| crystal | space group | case | functional | remark | result |
|---|---|---|---|---|---|
| tetragonal In2Sr3O6(1 0 5) slab | #139 | from the bulk band edges | ML-DFT-HSE06 | - | E_vac − E_VBM 4.5 eV |
| cubic Mo3Er2O12 | #230 | - | ML-PBE0 | - | static ε_r 8 |
| La2PtO5 | I4/m | - | ML-r²SCAN and PBEsol+U | - | static ε_r 21 |
| I41/amd Sn(110) on Fm-3m Al(100) | - | - | ML-r²SCAN+rVV10 | this method failed a lab check | work of separation W_sep 1.4 J/m² |
| Pt2Au3Bi2 | P-1 | - | ML-DFT-r2SCAN | - | shear modulus 19 GPa |
| BiRh4Te7 | R3 | (10-11) surface | ML-RPBE | - | adsorption energy of atomic carbon at the GGA-RPBE level 4.1 eV |
| TaPt3 on 6H-SiC(0001) | - | - | ML-r²SCAN with HSE06 band edges | this method failed a lab check | Φ_Bn 1.5 eV |
| In3La on amorphous Al2O3 | - | - | ML-DFT-r2SCAN | a learned potential made the glass; this method failed a lab check | eWF 3.5 eV |
| trigonal GaTaPt2 | #164 | - | ML-DFT-PBEsol | - | bulk resistivity at room temperature 48 μΩ·cm |
| VCrO4 | Cmcm | V and Cr on each other's sites, charge: 0 | ML-r²SCAN+U | - | close anti-site pair energy 1.8 eV |
| TiCo2Si2 | Pbcm | (011) surface | ML-DFT-r2SCAN | - | surface energy σ 2.1 J/m² |
| amorphous B36.8La3.2O60 | - | - | ML-r²SCAN+rVV10 | a learned potential made the glass | E-modulus 42 GPa |
| CaSbF5 | Cc | (110) surface | ML-DFT-r2SCAN | - | E_vac − E_VBM 7.4 eV |
| trigonal Pb2Sr6H | #164 | - | ML-DFT-r2SCAN | - | E_f -0.5 eV atom⁻¹ |
| CaNiBe3 | Pnma | - | ML-DFT-r2SCAN | - | compression modulus 74 GPa |
| tetragonal InAgCuCe | #123 | - | ML-r²SCAN, from the Fermi surface | - | ⟨ħω_p⟩ 3.8 eV |
| MnPt (101) (P4/mmm) on NdNbO4 (110) (C2/c) | - | - | ML-r²SCAN+rVV10 | this method failed a lab check | work of separation W_sep 1.1 J/m² |
| Y0.5Bi0.5ScO3/CaZrO3 on PrScO3(001) | - | - | an ML model of a dielectric-dependent hybrid with spin–orbit coupling | this method failed a lab check | conduction band discontinuity ΔE_c (positive if higher in CaZrO3) 0.7 eV |
| tetragonal Sc4In3Sb2Pt6 | #129 | - | ML-DFT-r2SCAN | without LO-TO splitting | highest phonon wavenumber at q = 0 (without LO–TO splitting) 245 1/cm |
| amorphous Si26.8Ba5.7Al3.2O64.2 | - | - | ML-r²SCAN+rVV10 | a learned potential made the glass | E-modulus 60 GPa |
| monoclinic GaCuLi4Se4 | #11 | - | ML-DFT-r2SCAN | - | E_f -1.0 eV atom⁻¹ |
| tetragonal In5Al5Sb2As2 | #115 | - | ML-DFT-r2SCAN | - | predicted bandgap energy 0.0 eV |
| triclinic Ta2Zr3Hf2SrO16 | #1 | temperature: 300 | ML-DFT-r2SCAN | - | lattice contribution to the thermal conductivity at 300 K (directional average, single isotope per element, r2SCAN + BTE) 4 W/mK |
| amorphous germanium-antimony-tellurium (23 at.% Ge, 54 at.% Sb and 23 at.% Te) | - | - | ML-r²SCAN with HSE06's shift | a learned potential made the glass; this method failed a lab check | predicted Tauc gap energy E_T 0.3 eV |